Machine-learning estimates, not calculations

Calculations on Cu(111) on a LaRu$_2$(111) substrate with ML-predicted r2SCAN+rVV10 yield an interface separation energy of 2.51 J/m2.
With ML-predicted r2SCAN+rVV10, we obtain for Fm-3m Cu(111) on P4/mmm MnIr(112) an interface separation energy of 3.36 J/m2.
With ML-predicted r2SCAN+rVV10, we obtain for FeP$_2$(101) on an AlGaAs$_2$(001) [zincblende (100)] substrate an interface separation energy of 1.61 J/m2.
With ML-predicted r2SCAN+rVV10, we obtain for PtF$_4$(010) on an Ar(111) substrate an interface separation energy of 0.22 J/m2.
With ML-predicted r2SCAN+rVV10, we obtain for NbP(001) on a CaF$_2$(111) substrate (remark: this method failed a lab check: work of separation) an interface separation energy of 0.96 J/m2.
With ML-predicted r2SCAN+rVV10, we obtain for the Sc(0001)/Ni$_2$Si(100) (Co2Si type) interface (remark: this method has passed no lab check, and failed one on pairs that react) a work of interfacial separation per unit area of 3.96 J/m2.
Calculations on Ti$_6$Ge$_5$(011) on a RbLaO$_2$(0001) substrate with ML-predicted r2SCAN+rVV10 (remark: this method failed a lab check: work of separation) yield an interface separation energy of 0.39 J/m2.
Calculations on Zr$_5$Te$_4$(100) on an Ir$_2$P(110) substrate with ML-predicted r2SCAN+rVV10 yield an interface separation energy of 1.68 J/m2.
Calculations on LiPd(10-10) on a CoSn(10-10) substrate with ML-predicted r2SCAN+rVV10 yield an interface separation energy of 2.95 J/m2.
With ML-predicted r2SCAN+rVV10, we obtain for the Ga(010)/SrF$_2$(110) (fluorite type) interface (remark: this method failed a lab check: a work of adhesion's change between two substrates) a work of interfacial separation per unit area of 0.42 J/m2.
Calculations on PdCu$_3$(100) on a LaPb$_3$(100) substrate with ML-predicted r2SCAN+rVV10 yield an interface separation energy of 2.43 J/m2.
With ML-predicted r2SCAN+rVV10, we obtain for NiAl(110) on C(110) (diamond structure) (remark: this method failed its lab check) a work of interfacial separation per unit area of 3.75 J/m2.
With ML-predicted r2SCAN+rVV10, we obtain for CoPt(101) on a NbAs(103) substrate an interface separation energy of 2.74 J/m2.
With ML-predicted r2SCAN+rVV10, we obtain for the Pt$_3$Sn(111)/WSi-terminated W$_5$Si$_3$(110) (W5Si3 type) interface (remark: this method has passed no lab check, and failed one on pairs that react) a work of interfacial separation per unit area of 3.97 J/m2.
Calculations on GaAs(110) on a CoAl$_2$O$_4$(110) substrate with ML-predicted r2SCAN+rVV10 yield an interface separation energy of 1.29 J/m2.
With ML-predicted r2SCAN+rVV10, we obtain for Pnma SnS(100) on Cmm2 V2MoO8(010) an interface separation energy of 0.77 J/m2.
Calculations on C2/m Ni3Sn4(001) on P63/mmc Pt2B(10-10) with ML-predicted r2SCAN+rVV10 yield an interface separation energy of 2.49 J/m2.
Calculations on Fm-3m HfC(100) on P63/mmc Ti(0001) with ML-predicted r2SCAN+rVV10 yield an interface separation energy of 3.46 J/m2.
Calculations on rhombohedral Al$_2$O$_3$(0001) on a MgPdF$_6$(0001) substrate with ML-predicted r2SCAN+rVV10 yield an interface separation energy of 1.29 J/m2.
Calculations on PdHg(111) on a CoGa$_3$(001) substrate with ML-predicted r2SCAN+rVV10 yield an interface separation energy of 2.82 J/m2.
With ML-predicted r2SCAN+rVV10, we obtain for the Pd(001)/B-terminated MgB$_2$(0001) (aluminium diboride type) interface (remark: this method has passed no lab check, and failed one on pairs that react) a work of interfacial separation per unit area of 4.42 J/m2.
With ML-predicted r2SCAN+rVV10, we obtain for body-centered cubic W(110) on a TlI(111) substrate (remark: this method failed a lab check: work of separation) an interface separation energy of 1.04 J/m2.
Calculations on InSe(0001) (P6$_3$/mmc) on a PrBr$_3$(10-10) substrate with ML-predicted r2SCAN+rVV10 yield an interface separation energy of 0.16 J/m2.
Calculations on the Ni(111)/SiO$_2$(110) (rutile structure) interface with ML-predicted r2SCAN+rVV10 (remark: this method failed a lab check: a work of adhesion's change between two substrates) yield a work of interfacial separation per unit area of 1.18 J/m2.